Estimated by a model fitted to DFT

bcc molybdenum, vacancy-assisted diffusion of substitutional K on Mo sites; surrogate r2SCAN; migration barrier 1.84 eV
SiC (space group F-43m), W migration by the interstitial mechanism, 3C, charge 0; estimated HSE06; migration barrier 2.28 eV
bcc wolfram, vacancy-assisted diffusion of substitutional As on W sites; ML-predicted r2SCAN; migration barrier 2.14 eV
HfO2 (space group Pca21), P migration by the vacancy mechanism, polar orthorhombic, on O's site, paired with a vacancy of O, charge -1; surrogate r2SCAN; migration barrier 2.82 eV
ZnTe (space group F-43m), Ti migration by the interstitial mechanism, zinc-blende, charge +3; ML-r2SCAN; migration barrier 1.43 eV
WC-type tantalum(III) nitride, vacancy-assisted diffusion of substitutional Sn on Ta sites; ML-estimated r2SCAN; migration barrier 3.54 eV
Y3Al5O12 (space group Ia-3d), Ta migration by the interstitial mechanism, garnet, charge +5; ML-estimated HSE06; migration barrier 1.81 eV
fluorite-type calcium difluoride, Mo interstitial migration, charge state 0; ML-estimated r2SCAN; migration barrier 1.24 eV
bcc columbium, vacancy-assisted diffusion of substitutional Cd on Nb sites; ML-estimated r2SCAN; migration barrier 1.04 eV
BeO (space group P63mc), As migration by the vacancy mechanism, wurtzite, on Be's site, paired with a vacancy of Be, charge -1; ML-HSE06; migration barrier 2.39 eV
bulk 2H-moly disulfide, vanadium interstitial migration, charge state +1; estimated HSE06; migration barrier 1.18 eV
hexagonal lanthanum sesquioxide, Ni interstitial migration, charge state +1; ML-predicted r2SCAN; migration barrier 0.67 eV
diamond-cubic carbon, Ru interstitial migration, charge state +2; ML-predicted r2SCAN; migration barrier 3.77 eV
rutile titanium(IV) oxide, Br interstitial migration, charge state +3; estimated HSE06; migration barrier 1.17 eV
tetragonal zirconium(IV) oxide, Pt interstitial migration, charge state +1; estimated r2SCAN; migration barrier 1.94 eV
Ge (space group Fd-3m), Br migration by the vacancy mechanism, diamond-cubic, on Ge's site, paired with a vacancy of Ge, charge +1; ML-predicted r2SCAN; migration barrier 1.53 eV
zinc-blende aluminium arsenide, Sb interstitial migration, charge state +3; estimated HSE06; migration barrier 1.65 eV
α-quartz silicon(IV) oxide, Br interstitial migration, charge state +1; ML-estimated r2SCAN; migration barrier 0.56 eV
fluorite-type nickel disilicide, H interstitial migration; estimated r2SCAN; migration barrier 0.5 eV
zinc-blende gallium monophosphide, Ni interstitial migration, charge state +1; ML-estimated r2SCAN; migration barrier 0.41 eV
tetragonal tin(II) oxide, As interstitial migration, charge state +5; ML-estimated HSE06; migration barrier 1.4 eV
ordered zinc-blende In₀.₅Ga₀.₅As, W interstitial migration, charge state +1; ML-predicted r2SCAN; migration barrier 0.79 eV
rutile germanium(IV) oxide, Mn interstitial migration, charge state +2; surrogate r2SCAN; migration barrier 0.5 eV
bulk 2H-tungsten(IV) sulfide, Ta interstitial migration, charge state 0; surrogate r2SCAN; migration barrier 1.48 eV
Al2O3 (space group R-3c), Li migration by the vacancy mechanism, corundum, on Al's site, paired with a vacancy of Al, charge -5; ML-predicted HSE06; migration barrier 2.13 eV
Sc2O3 (space group Ia-3), Sn migration by the interstitial mechanism, bixbyite, charge 0; surrogate r2SCAN; migration barrier 1.3 eV
zinc-blende gallium monoarsenide, Ta interstitial migration, charge state +2; ML-predicted HSE06; migration barrier 1.93 eV
fluorite-type cobalt disilicide, vacancy-assisted diffusion of substitutional Na on Si sites; ML-r2SCAN; migration barrier 2.34 eV
hexagonal boron nitride, Cr interstitial migration, charge state +2; ML-predicted HSE06; migration barrier 0.36 eV
HfSiO4 (space group I41/amd), Ti migration by the interstitial mechanism, zircon-type, charge +1; ML-r2SCAN; migration barrier 0.69 eV
cuprite red copper oxide, F interstitial migration, charge state +1; surrogate r2SCAN; migration barrier 1.16 eV
fcc gold, vacancy-assisted diffusion of substitutional Li on Au sites; surrogate r2SCAN; migration barrier 0.5 eV